Learned estimates of DFT results for known or invented materials

monoclinic C₁₄H₁₄Br₂P₄Pb (P2/c, #13) | ML-r2SCAN + spin-orbit coupling | spin splitting of the valence band 0.00 meV
monoclinic Ti₉GeS₁₆ (C2/m, #12) | ML-r2SCAN meta-GGA | imaginary dielectric function ε2 (interband only) at 5 eV 8.6
rhombohedral CoSi₆₄ (R3̄m, #166) | ML-r2SCAN shifted to the HSE06 gap | n(E ⊥ c) at 589 nm 3.77
orthorhombic CsLuMgSe₃ (Cmcm, #63) | ML-HSE06 hybrid DFT | predicted minimum direct band gap 3.50 eV
tetragonal NbPt₅Al (P4/mmm, #123) | ML-r2SCAN meta-GGA | imaginary dielectric function ε2 (interband only) at 1 eV 23.4
RbK2Mg2F7 (I4/mmm) | ML-r2SCAN + spin-orbit coupling | SOC-corrected r2SCAN band gap 7.68 eV
monoclinic CoF₅ (C2/c, #15) | ML-r2SCAN+rVV10 | Debye temperature TD 307 K
monoclinic La₂SnSe₄ (C2/m, #12) | ML-HSE06 hybrid DFT | predicted minimum direct band gap 1.72 eV